At the ML-r²SCAN + spin-orbit coupling level, NbTaO2NF3 (space group Pnma) shows a r2SCAN band gap with spin-orbit coupling of 2.56 eV.
At the ML-r²SCAN + spin-orbit coupling level, C12H15ClN2OS (space group P-1) shows a r2SCAN band gap with spin-orbit coupling of 3.43 eV.
According to ML-r²SCAN + spin-orbit coupling, Sn2Br3Cl (space group C2/m) has a r2SCAN band gap with spin-orbit coupling of 2.44 eV.
According to ML-r²SCAN + spin-orbit coupling, KYP2S6 (space group P-1) has a r2SCAN band gap with spin-orbit coupling of 2.95 eV.
According to ML-r²SCAN + spin-orbit coupling, InBa2CSb (space group P21/m) has a r2SCAN band gap with spin-orbit coupling of 0.39 eV.
According to ML-r²SCAN + spin-orbit coupling, CdK4AsP (space group Cm) has a r2SCAN band gap with spin-orbit coupling of 0.99 eV.
At the ML-r²SCAN + spin-orbit coupling level, TlLiTe (space group Pmmn) shows a r2SCAN band gap with spin-orbit coupling of 0.91 eV.
At the ML-r²SCAN + spin-orbit coupling level, NiNa4SF6 (space group Pmn21) shows a r2SCAN band gap with spin-orbit coupling of 1.73 eV.
At the ML-r²SCAN + spin-orbit coupling level, GaYSr2S5 (space group Cmc21) shows a r2SCAN band gap with spin-orbit coupling of 2.23 eV.
At the ML-r²SCAN + spin-orbit coupling level, SrSb2BrF11 (space group P21/c) shows a r2SCAN band gap with spin-orbit coupling of 3.91 eV.
At the ML-r²SCAN + spin-orbit coupling level, PtTeBr2 (space group I-42d) shows a r2SCAN band gap with spin-orbit coupling of 0.83 eV.
According to ML-r²SCAN + spin-orbit coupling, RbYHgTe3 (space group Cmcm) has a r2SCAN band gap with spin-orbit coupling of 1.11 eV.
According to ML-r²SCAN + spin-orbit coupling, Sr5OS4 (space group I4) has a r2SCAN band gap with spin-orbit coupling of 3.10 eV.
According to ML-r²SCAN + spin-orbit coupling, La3AuO6 (space group P-1) has a r2SCAN band gap with spin-orbit coupling of 2.29 eV.
At the ML-r²SCAN + spin-orbit coupling level, AuScMgSe2S (space group Pnma) shows a r2SCAN band gap with spin-orbit coupling of 1.11 eV.
According to ML-r²SCAN + spin-orbit coupling, Al2CaB28 (space group P1) has a r2SCAN band gap with spin-orbit coupling of 0.92 eV.
According to ML-r²SCAN + spin-orbit coupling, BiSbO2F2 (space group Pnma) has a r2SCAN band gap with spin-orbit coupling of 3.13 eV.
According to ML-r²SCAN + spin-orbit coupling, C4H12N6NiS2 (space group P21/c) has a r2SCAN band gap with spin-orbit coupling of 1.80 eV.
At the ML-r²SCAN + spin-orbit coupling level, calcium molybdate (space group C2/m) shows a r2SCAN band gap with spin-orbit coupling of 4.49 eV.
At the ML-r²SCAN + spin-orbit coupling level, PaAcCa2N4 (space group P2/m) shows a r2SCAN band gap with spin-orbit coupling of 0.97 eV.
According to ML-r²SCAN + spin-orbit coupling, CuTl2RbCl5 (space group Immm) has a r2SCAN band gap with spin-orbit coupling of 0.52 eV.
According to ML-r²SCAN + spin-orbit coupling, Sr2Fr3SbO6 (space group C2/m) has a r2SCAN band gap with spin-orbit coupling of 2.53 eV.
At the ML-r²SCAN + spin-orbit coupling level, B5H42Pt3C18N10 (space group C2/m) shows a r2SCAN band gap with spin-orbit coupling of 0.92 eV.
According to ML-r²SCAN + spin-orbit coupling, Rb2SeAsMnO7 (space group P21/m) has a r2SCAN band gap with spin-orbit coupling of 1.65 eV.